Surrogate-model predictions

Compound & Theory & Remark & Work of separation [J m⁻²] \\
\hline
film of Fm$\bar{3}$m PtIn$_2$ (111) on Fm$\bar{3}$m YP (100) & ML-r2SCAN+rVV10 & - & 1.2 \\
film of Pnma CsPbBr$_3$ (010) on P6$_3$/mmc LaSeF (10$\bar{1}$0) & ML-r2SCAN+rVV10 & - & 0.47 \\
film of Pm$\bar{3}$m ZrRh$_3$ (111) on Pnma Ca$_2$Sn (001) & ML-r2SCAN+rVV10 & this method failed a lab check: work of separation & 2.38 \\
Ir(001) on B-ended ReB2(0001) (rhenium diboride structure) & ML-r2SCAN+rVV10 & this method has passed no lab check, and failed one on pairs that react & 4.45 \\
Fd-3m YIr2(111) on Pbcn Mo2C(010) & ML-r2SCAN+rVV10 & - & 4.13 \\
film of Pm$\bar{3}$m NdCd (110) on Pm$\bar{3}$m NdZn (110) & ML-r2SCAN+rVV10 & - & 2.35 \\
NiAl (110) on top of SrVO$_3$ (110) (cubic perovskite type) & ML-r2SCAN+rVV10 & this method has passed no lab check, and failed one on pairs that react & 1.05 \\
P6/mmm LaGa2(10-11) on P-4m2 InGaAs2(100) [zincblende (110)] & ML-r2SCAN+rVV10 & this method failed a lab check: work of separation & 1.48 \\